Within ML-r2SCAN, Sr2Mo4AsPd3 (space group P-4m2) is found to have a spin polarisation at Fermi level of 5 %.
Within ML-r²SCAN+rVV10, As4 Ca3 Cd2 (space group C2/m) is found to have a transverse sound speed of 2.44 km/s.
Ba2LuScH2O4 (space group C2) was studied in ML-r²SCAN shifted to the HSE06 gap with spin–orbit coupling, where its birefringence at long wavelengths equals 0.037.
Ge1 Se4 Te1 (space group Cmcm) was studied in ML-r²SCAN+rVV10, where its reflectance (dip in reflectance) equals 38.6 %.
Within ML-r²SCAN+rVV10, La3 Sb2 (space group R-3c) is found to have a Young's modulus of 56 GPa.
Within ML-r2SCAN, Ir4 Pt1 Zr5 (space group P4/mmm) is found to have an interband ε2 (3 eV) of 12.6.
Within ML-r2SCAN, Ca3 Ga3 Pd1 (space group C2/m) is found to have a reflectance (650 nm) of 62.5 %.
Within ML-r2SCAN, Ag1 La2 Pt2 (space group P4/mbm) is found to have a rms Fermi velocity of 4.34 ×10⁵ m/s.
Within ML-r²SCAN+rVV10 with HSE06 band edges, a selenium-on-beryllium antisite in Be1 Se2 Zn1 (space group Pna2_1) (growth conditions giving the lowest defect formation energy) (remark: further charges may be stable) is found to have a formation energy with Fermi level at valence band top (charge +1) of 1.32 eV.
La2AgFe16 (space group R3m) was studied in ML-r2SCAN, where its interband ε2 (1.25 eV) equals 29.8.
CaSiHo (space group Cmcm) was studied in ML-r²SCAN+rVV10, where its reflectance (633 nm) equals 43.7 %.
Y2LiSe (space group P63/mmc) was studied in ML-r2SCAN, where its cohesive energy equals 4.06 eV/atom.